Estimated by a model fitted to DFT

| Crystal | Functional | Remark | Result |
|---|---|---|---|
| Ti₅Si₄(001) on a ZrN(100) substrate | estimated r2SCAN+rVV10 | - | work of separation (WoS) 2.76 J/m^2 |
| P21/c MoO2(100) on P-3m1 Ta2C(0001) | estimated r2SCAN+rVV10 | - | work of separation (WoS) 3.79 J/m^2 |
| I-42d CuInTe2(103) on P-3m1 ZrS2(0001) | estimated r2SCAN+rVV10 | - | work of separation (WoS) 0.28 J/m^2 |
| Sn(100) on a SrGa₄(103) substrate | estimated r2SCAN+rVV10 | - | work of separation (WoS) 1.11 J/m^2 |
| Hf₂Te(001) on a SrMg₂N₂(0001) substrate | estimated r2SCAN+rVV10 | this method failed a lab check: work of separation | work of separation (WoS) 1.08 J/m^2 |
| Pnnm FeP2(001) on Pcca BiGaO3(001) | estimated r2SCAN+rVV10 | - | work of separation (WoS) 1.45 J/m^2 |
| LiZn(110) on a B₆As(101̄1) substrate | estimated r2SCAN+rVV10 | this method failed a lab check: work of separation | work of separation (WoS) 2.27 J/m^2 |
| ZrSi(010) on a PdCu₃(100) substrate | estimated r2SCAN+rVV10 | - | work of separation (WoS) 4.12 J/m^2 |
| Pm-3m KMgH3(100) on P-43m Cu3TaS4(100) | estimated r2SCAN+rVV10 | - | work of separation (WoS) 0.76 J/m^2 |
| R-3m KErS2(0001) on Pbcn MgTe2O5(010) | estimated r2SCAN+rVV10 | - | work of separation (WoS) 0.43 J/m^2 |
| Sc(0001) on ReB2(11−20) (rhenium diboride structure) | estimated r2SCAN+rVV10 | this method has passed no lab check, and failed one on pairs that react | interfacial cleavage energy 4.7 J/m^2 |
| Ta₅N₆(101̄0) on a HoHg(100) substrate | estimated r2SCAN+rVV10 | - | work of separation (WoS) 4.4 J/m^2 |